Machine-learning estimates

ML-r2SCAN and HSE06 run on YTa₇O₁₉ (P6̄c2) finished: summed IR intensity ΣI_IR = 44877 km/mol